Cu1 Nb1 Si1 (Pnma, orthorhombic) / ML-r²SCAN / CIE L*: 76.0
Ga1 Y2 Zn7 (P4̄m2, tetragonal) / ML-r²SCAN / CIE L*: 75.4
Ga6 Ir1 Sr2 (P3̄m1, trigonal) / ML-r²SCAN / CIE L*: 82.8
Ca4 Ir1 Pt1 (C2/c, monoclinic) / ML-r²SCAN / CIE L*: 75.0
Eu1 Ge1 Sr1 (Cmcm, orthorhombic) / ML-r²SCAN / CIE L*: 69.6
Ge4 Mn1 Nb1 (P4/mmm, tetragonal) / ML-r²SCAN / CIE L*: 80.5
Ag3 Ca13 (Cm, monoclinic) / ML-r²SCAN / CIE L*: 88.5
Hg1 Nd1 (Pm3̄m, cubic) / ML-r²SCAN / CIE L*: 79.1